Surrogate-model predictions for real and hypothetical materials (not simulated directly).

We ran ML-r²SCAN with HSE06 band edges on the O self-interstitial (Oᵢ) in BiScIrO₆ (space group P-31c, #163) (in the growth regime where the defect forms most readily) (remark: further charges may be stable) and found that its formation energy with Fermi level in mid gap is 2.12 eV.
We ran ML-r²SCAN+rVV10 with HSE06 band edges on a Zn-on-Pb substitution (Zn_Pb) in TiPbO₃ (space group P2₁/m, #11) (in the growth regime where the defect forms most readily) (remark: further charges may be stable) and found that its formation energy with Fermi level in mid gap is 1.10 eV.
We ran ML-r²SCAN with HSE06 band edges on a S vacancy (V_S) in Tl₂CdSiTe₂S₂ (space group C2, #5) (in the growth regime where the defect forms most readily) (remark: further charges may be stable) and found that its formation energy with Fermi level in mid gap is 0.99 eV.
When interstitial H (Hᵢ) in calcium metasilicate (space group R-3, #148) is calculated with an ML model of the study of a defect (r²SCAN, against HSE06's band edges) (remark: further charges may be stable), the defect's formation energy in mid-gap, under the growth that favours it is 1.70 eV.